Surrogate-model predictions

Compound & Theory & Remark & Work of separation [J/m2] \\
\hline
Fd-3m YIr2(100) on Pm-3m LaPd3(100) & ML-estimated r2SCAN+rVV10 & - & 3.63 \\
β-Co (100)/hexagonal magnesium diboride (10$\bar{1}$0) interface & ML-estimated r2SCAN+rVV10 & - & 5.4 \\
tantalum nitride (10$\bar{1}$0) (P$\bar{6}$m2)/orthorhombic divanadium carbide (110) interface & ML-estimated r2SCAN+rVV10 & - & 3.64 \\
tetragonal HfSiS (001)/pyroxene-type BiGaO$_{3}$ (100) interface & ML-estimated r2SCAN+rVV10 & this method failed a lab check: work of separation & 0.83 \\
tetragonal barium titanate (110)/tetragonal copper gallium diselenide (110) interface & ML-estimated r2SCAN+rVV10 & - & 1.11 \\
CuAu (101) coating on anti-anatase-structured dimolybdenum nitride (001) & ML-estimated r2SCAN+rVV10 & this method has passed no lab check, and failed one on pairs that react & 2.79 \\
α-Th (111)/B2 SmRh (110) interface & ML-estimated r2SCAN+rVV10 & - & 2.66 \\
pyrite-type palladium diantimonide (100)/cubic silicon (110) interface & ML-estimated r2SCAN+rVV10 & this method failed a lab check: work of separation & 1.85 \\